Learned estimates of DFT results (not first-principles results):

ML-r2SCAN run on Ba2Pd4Zn3Ga in P-4m2 finished: plasma energy = 4.0 eV
ML-r2SCAN run on ScAu2In2 in Pmmn finished: plasma energy = 4.2 eV
ML-r2SCAN run on SrZrPt2 in No. 123 finished: plasma energy = 4.7 eV
ML-r2SCAN run on Ba2BiZnO6 in Fm-3m finished: plasma energy = 2.4 eV